Estimated by a model fitted to DFT

ML-predicted r2SCAN+rVV10 predicts that NaBr (100) on SrBi$_{2}$O$_{4}$ (100) has a work of separation of 0.28 J/m². ML-predicted r2SCAN+rVV10 gives TiGa$_{3}$ (112) on MoGe$_{2}$ (001) a work of separation of 2.98 J/m². ML-predicted r2SCAN+rVV10 gives the Ca (001)–SrF$_{2}$ (110) interface (remark: this method failed a lab check: a work of adhesion's change between two substrates) a work of separation of 0.51 J/m². ML-predicted r2SCAN+rVV10 gives MnPt (001) on TiAl (101) a work of separation of 4 J/m². ML-predicted r2SCAN+rVV10 predicts that Y$_{2}$C (0001) on β-Co (100) has a work of separation of 3.25 J/m². ML-predicted r2SCAN+rVV10 gives Pt$_{3}$Ge$_{2}$ (100) on Mo (110) a work of separation of 4.14 J/m². ML-predicted r2SCAN+rVV10 gives Rh (110) on RbTmS$_{2}$ (10-11) (remark: this method failed a lab check: work of separation) a work of separation of 1.52 J/m². ML-predicted r2SCAN+rVV10 predicts that LiTl (110) on CsBr (110) (remark: this method failed a lab check: work of separation) has a work of separation of 0.4 J/m². ML-predicted r2SCAN+rVV10 gives Cu (100) on SrMg (110) a work of separation of 2.07 J/m². ML-predicted r2SCAN+rVV10 gives P4/mbm Ta3B2(100) on Pm-3m LaSn3(110) a work of separation of 2.57 J/m². ML-predicted r2SCAN+rVV10 predicts that Pd(001) on LaInO3(010) (orthorhombic perovskite structure) (remark: this method failed a lab check: a work of adhesion's change between two substrates) has a work of separation of 2.06 J/m². ML-predicted r2SCAN+rVV10 gives the Ni (001)–Mo$_{2}$B (101) interface (remark: this method has passed no lab check, and failed one on pairs that react) a work of separation of 4.72 J/m². ML-predicted r2SCAN+rVV10 predicts that ScGe (111) on Ga$_{2}$Te$_{5}$ (121) (remark: this method failed a lab check: work of separation) has a work of separation of 1.09 J/m². ML-predicted r2SCAN+rVV10 gives Cs$_{2}$S (100) on MgS (100) a work of separation of 0.26 J/m². ML-predicted r2SCAN+rVV10 predicts that HfW$_{2}$ (100) on Ag (111) has a work of separation of 3.09 J/m². ML-predicted r2SCAN+rVV10 predicts that CoAl (100) on SrSnO$_{3}$ (010) (remark: this method failed a lab check: work of separation) has a work of separation of 3.63 J/m². ML-predicted r2SCAN+rVV10 gives BaAg$_{2}$ (011) on AuI (001) (remark: this method failed a lab check: work of separation) a work of separation of 0.73 J/m². ML-predicted r2SCAN+rVV10 predicts that Nb$_{3}$Se$_{4}$ (11-20) on PtSi (011) has a work of separation of 0.92 J/m². ML-predicted r2SCAN+rVV10 predicts that RuB$_{2}$ (110) on NdPdBi (110) (remark: this method failed a lab check: work of separation) has a work of separation of 2.32 J/m². ML-predicted r2SCAN+rVV10 gives Rh (111) on ScAl$_{3}$ (110) a work of separation of 4.3 J/m². ML-predicted r2SCAN+rVV10 gives the Ni (001)–LaAlO$_{3}$ (10−14) interface (remark: this method failed a lab check: a work of adhesion's change between two substrates) a work of separation of 1.63 J/m². ML-predicted r2SCAN+rVV10 predicts that P63/mmc Hf(10-11) on Pm-3m SrMg(110) has a work of separation of 1.92 J/m². ML-predicted r2SCAN+rVV10 predicts that P63/mmc AlTi4N3(0001) on R-3m RbSmO2(10-14) (remark: this method failed a lab check: work of separation) has a work of separation of 1.55 J/m². ML-predicted r2SCAN+rVV10 gives Ti$_{5}$Te$_{4}$ (100) on Cd (0001) a work of separation of 0.41 J/m².